Approximate values: calculated results with some random noise added.

For the metastable (3+/2+) triple donor level above the valence band for the complex formed by a carbon-for-nitrogen substitution and a titanium-for-aluminum substitution in w-aluminum nitride, the approximate DFT (r2SCAN) value is -1.2 eV.
Entry for P4/mbm Hf3Si2(100) on C2/c ZnSiO3(110) (remark: this method failed a lab check: work of separation): approximate r2SCAN+rVV10 work of separation per unit area = 2.4 J/m2.
With the approximate r2SCAN (VASP, relaxed) functional, the change in n-type Schottky barrier height for the S-for-Ge substitution in layer 2 of a-Ti0.50Ge0.50/Ge interface sample 1 (site 4, NN: 1 Ti + 4 Ge) works out to -0.34 eV.
For the complex formed by a nitrogen-for-oxygen substitution and a zirconium-for-indium substitution in c-indium oxide, the approximate DFT (r2SCAN) lowest obtained energy ΔE_min at 3.83 Å defect spacing and charge 0, measured from the closest-pair configuration is 0.16 eV.
Based on approximate DFT (r2SCAN), the dopant energy in bulk In0.5Ga0.5As relative to bulk InP for N_As or N_P at the In0.5Ga0.5As/InP(001) interface (1.43×10¹⁴ cm⁻²) is estimated at about 0.1 eV.
Q: What is the approximate hybrid DFT (HSE06) pairing energy for (v_O-H_i)^{+} formed from v_O^{0} + H_i^{+} (energy released on pairing) for the complex formed by a missing oxygen atom and the hydrogen interstitial in alpha-beryllium oxide (remark: the atom fills the vacancy)? A: 3.9 eV.
For a system consisting of vacancy-assisted diffusion of substitutional cadmium on zinc sites in cubic zinc telluride (F-43m, No. 216, zinc-blende, doubly negative), the approximate DFT (r2SCAN) max. ETS over solute jumps is about 0.7 eV.
With approximate r2SCAN+rVV10 with HSE06 band edges, the barrier height for electrons going from KN3 to FeSe2 for KN3(112) (I4/mcm) with a FeSe2(101) (Pnnm) overlayer is about -2.0 eV.
